the interface between Sc (0001) and TiO2 (110) (brookite type) was studied in ML-r2SCAN+rVV10 with HSE06 band edges, where its n-type SBH equals 0.2 eV. monolayer HfSe2 on TiN(110) was studied in ML-r2SCAN+rVV10, where its unrelaxed interfacial cleavage energy equals 1.4 J m-2. Within ML-r2SCAN+rVV10, RbPHBr (Cmcm) is found to have an electron band mass of 0.5 mₑ. Within ML-r2SCAN+rVV10, FeBr3 in bilayer form (remark: this method failed a lab check) is found to have an interlayer separation energy of 0.20 J m-2. Ni3Na2O7 (P-1) was studied in ML-r2SCAN+U, where its shear modulus equals 44 GPa. Within ML-r²SCAN, Zr2ScMgAs4 (Imma) is found to have a B0 of 98 GPa. MgMn3W5O19 (P21) was studied in ML-r2SCAN+U+rVV10, where its electron band mass equals 7 mₑ. W2CrLiO8 (C2/c) was studied in ML-r2SCAN+U, where its electron band mass equals 3 mₑ. Within ML-r2SCAN+U, CoCl2·2H2O (C2/m) is found to have a shear modulus of 12 GPa. Within ML-HSE, BiLa2Tl3S6 (C2/m) is found to have an estimated energy band gap of 1.8 eV. Gd on Na's site in Na2PtH6 (Fm-3m) was studied in ML-r2SCAN with HSE06 band edges (remark: further charges may be stable; 4f levels left out), where its (1+/0) charge transition level above the VBM equals 4.3 eV. Hg4AgFe2Mn3O14 (P-1) was studied in ML-r2SCAN+U and HSE06, where its ε(0) equals 23. Within ML-r²SCAN, CaSe3 (P-421m) is found to have an electronic contribution to the dielectric constant of 9. Within ML-r2SCAN with HSE06's shift, amorphous Sb24Se41Si29Te6 (remark: a learned potential made the glass; this method failed a lab check) is found to have an estimated Tauc band gap of 1.2 eV. Within ML-r2SCAN+rVV10, the (101) surface of Y4SiSe3 (I4/mmm) is found to have a surface energy σ of 1.1 J m-2. a VPd2/ZnO (10-10) Schottky junction was studied in ML-r2SCAN with HSE06 band edges (remark: this method failed a lab check), where its n-type SBH equals -0.1 eV. Within ML-r2SCAN+rVV10, VGe2Te3 in bilayer form (remark: this method failed a lab check) is found to have an interlayer separation energy of 0.33 J m-2. VIrGd (F-43m) was studied in ML-r2SCAN+rVV10, where its shear modulus equals 35 GPa. Within ML-r²SCAN, RhYC2 (Amm2) is found to have a shear modulus of 78 GPa. Within ML-r2SCAN+rVV10 with HSE06 band edges, a TlAlF4 (001)/SrAu2O4 (100) heterostructure is found to have a ΔEv (film relative to the substrate) of -0.7 eV. Within ML-r2SCAN+rVV10 with HSE06 band edges, R-3m Bi(0001) on Im-3 CoSb3(110) (remark: this method failed a lab check) is found to have an n-type SBH of 0.6 eV. Pr3SbSe3 (R3c) was studied in ML-r²SCAN, where its optical dielectric constant calculated with r2SCAN equals 12. Within ML-HSE, amorphous As20Ge19Sb61 (remark: a learned potential made the glass) is found to have an estimated band gap Eg excluding band-tail states of 1.3 eV. ZrTeSe4 in bilayer form was studied in ML-r2SCAN+rVV10 (remark: this method failed a lab check), where its interlayer separation energy equals 0.27 J m-2. Within ML-r2SCAN+rVV10, the TiSi (110)/BaWO4 (001) interface (remark: this method failed a lab check) is found to have a work of interfacial separation of 1.0 J m-2. Re (10-10)/Bi2Te3 (0001) was studied in ML-r2SCAN+rVV10 with HSE06 band edges (remark: this method failed a lab check), where its n-type SBH equals -0.6 eV. Within ML-r²SCAN, the (010) surface of NbSr2LaN4 (Pmn21) (from the bulk band edges) is found to have an ionization potential (IP) of 2.7 eV. V2Ba2Se7 (P2/c) (temperature: 300) was studied in ML-r2SCAN+rVV10, where its Tr(κL)/3 of the isotopically pure material at 300 K (BTE, r2SCAN functional) equals 0.5 W/m·K. Within ML-r²SCAN, Ag3AsO4 (R3c) is found to have an electronic contribution to the dielectric constant of 4.8. ZrTb2O5 (P21/c) was studied in ML-r2SCAN+U, with HSE06's ε∞, where its ε(0) equals 24. P42/mnm RuO2(101) on P-3m1 Ag2BaS2(0001) was studied in ML-r2SCAN+rVV10 with HSE06 band edges (remark: this method failed a lab check), where its n-type SBH equals 1.1 eV. TcCa2LiO6 (Fm-3m) was studied in ML-r²SCAN, where its B0 equals 104 GPa.